Estimated by a model fitted to DFT

2H-WSe2 [P63/mmc], one Cl atom in place of a host Se atom in the first coordination shell of F substituting for Se
functional: estimated HSE06
remark: shallow levels aren't counted
location of ε(+1/0) above the valence band edge: 0.82 eV

zinc-blende InP [F-43m], F_P-Ga_P complex
functional: ML-HSE06
remark: shallow levels aren't counted
ε(+2/+1) referenced to the valence band edge: 0.33 eV

wurtzite AlN, C-on-N substitution and Ga on the N sublattice on neighbouring sites
functional: surrogate HSE06
pair binding energy at total charge 0: 1.53 eV

α-Al2O3, 1NN complex of the Sn_Al substitutional defect with Ge at a site normally held by Al
functional: surrogate HSE06
remark: shallow levels aren't counted
+2/0 charge-state transition energy above the VBM: 4.99 eV

CuAu-type InGaAs2, complex of substitutional aluminum on the indium sublattice and a barium atom occupying a gallium site, an ordered alloy
functional: ML-predicted HSE06
neutral-state association energy: 0.33 eV

α-GaN, B on Ga's site next to W on Ga's site
functional: estimated HSE06
remark: shallow levels aren't counted
thermodynamic +1/0 level above the valence band: 2.92 eV

o-HfO₂ [Pca2₁], complex formed by a vanadium interstitial and tantalum on the hafnium site
functional: ML-HSE06 hybrid DFT
complex binding energy (isolated defects minus complex) for Ta(Hf) (q = -5) + vanadiumᵢ (q = -2) → (Ta(Hf)–vanadiumᵢ) (q = -7): -0.05 eV

HfZrO4 [Pc], substitutional Re on the Zr site next to Re at a site normally held by Zr, an ordered alloy
functional: ML-predicted HSE06
remark: shallow levels aren't counted
transition level above valence band (0/-1): 4.45 eV

beta-Si3N4, O on N's site next to interstitial Be
functional: ML-estimated HSE06
remark: shallow levels aren't counted
location of ε(+3/+1) above the valence band edge: 1.67 eV

α-quartz SiO2, nearest-neighbor pair of lutetium substituting for silicon and a silver atom occupying a silicon site
functional: estimated HSE06
remark: shallow levels aren't counted
transition level below conduction band (+1/0): 7.15 eV

bixbyite In2O3, Se_O-H_i complex
functional: ML-estimated HSE06
stabilization energy of the pair in Se_O(+2) + H_i(+1) → Se_O–H_i(+3): -0.46 eV

hexagonal La2O3 [P-3m1], Zn substituting for La as a nearest neighbour of substitutional Te on the O site
functional: ML-HSE06
binding energy (positive if they attract) (Te_O(+6) + Zn_La(+1) → Te_O–Zn_La(+7)): 2.63 eV